Machine-learning estimates, not calculations

[estimated r2SCAN+rVV10] Sb(0001) on Sc2Si2O7(110) (thortveitite structure) (remark: this method failed a lab check: a work of adhesion's change between two substrates): work of separation = 0.29 J/m²
[estimated r2SCAN+rVV10] hexagonal Ti₅Si₃ (10-10) on a hexagonal CdS (11-20) substrate (remark: this method failed a lab check: work of separation): work of separation = 2.33 J/m²
[estimated r2SCAN+rVV10] tetragonal Ta₂Ni (110) on a hexagonal V₂AlC (0001) substrate: work of separation = 5.68 J/m²
[estimated r2SCAN+rVV10] tetragonal RbN₃ (100) on a half-Heusler YNiSb (110) substrate: work of separation = 1.07 J/m²
[estimated r2SCAN+rVV10] B2 TiRe (100) on a rhombohedral Ba₂BiSbO₆ (01-12) substrate (remark: this method failed a lab check: work of separation): work of separation = 1.5 J/m²
[estimated r2SCAN+rVV10] P213 PtAl(111) on R-3m Ba2NF(01-12) (remark: this method failed a lab check: work of separation): work of separation = 1.53 J/m²
[estimated r2SCAN+rVV10] Fd-3m HfW2(111) on Pm-3m TiRu(100): work of separation = 5.32 J/m²
[estimated r2SCAN+rVV10] cubic HfC (100) on a cubic KCl (100) substrate (remark: this method failed a lab check: work of separation): work of separation = 0.33 J/m²
[estimated r2SCAN+rVV10] I4/mcm V5Si3(101) on P6/mmm TaB2(0001): work of separation = 4.87 J/m²
[estimated r2SCAN+rVV10] Pb(111) on Li3PO4(110) (lithiophosphate structure) (remark: this method failed a lab check: a work of adhesion's change between two substrates): work of separation = 0.32 J/m²
[estimated r2SCAN+rVV10] hexagonal Si₃N₄ (10-10) on a rock-salt CdO (100) substrate: work of separation = 2.13 J/m²
[estimated r2SCAN+rVV10] P4/mbm Nb3Si2(100) on I41/amd Sn(100): work of separation = 2.44 J/m²
[estimated r2SCAN+rVV10] M'-GdTaO₄ (010) on a trigonal ThCu₂P₂ (0001) substrate: work of separation = 0.72 J/m²
[estimated r2SCAN+rVV10] hexagonal Mg (0001) on a pyroxene-type BiGaO₃ (010) substrate (remark: this method failed a lab check: work of separation): work of separation = 0.49 J/m²
[estimated r2SCAN+rVV10] Pnma BaI2(001) on P-3m1 Nd2O2Se(0001): work of separation = 0.43 J/m²
[estimated r2SCAN+rVV10] Au(001) on VSi-ended V3Si(001) (A15 structure) (remark: this method has passed no lab check, and failed one on pairs that react): work of separation = 3.33 J/m²
[estimated r2SCAN+rVV10] trigonal Sc₂C (01-11) on a hexagonal Mg (0001) substrate: work of separation = 1.52 J/m²
[estimated r2SCAN+rVV10] tetragonal Hf₂Ge (112) on a cementite-type Cr₃C (010) substrate: work of separation = 5.17 J/m²
[estimated r2SCAN+rVV10] P42/mnm SnO2(100) on Fm-3m KBr(100): work of separation = 0.44 J/m²
[estimated r2SCAN+rVV10] tetragonal Zr₉S₂ (001) on an orthorhombic V₃B₄ (001) substrate: work of separation = 4.51 J/m²
[estimated r2SCAN+rVV10] Pm-3m TiTc(111) on P6/mmm HfB2(10-11): work of separation = 4.58 J/m²
[estimated r2SCAN+rVV10] Pmmn RuB2(110) on Cmcm ZrSi2(010): work of separation = 3.54 J/m²
[estimated r2SCAN+rVV10] hexagonal ScB₂ (10-11) on a cubic MgAu (110) substrate: work of separation = 2.46 J/m²
[estimated r2SCAN+rVV10] P-4m2 InGaP2(100) [zincblende (110)] on Pm-3m KMnF3(111): work of separation = 0.84 J/m²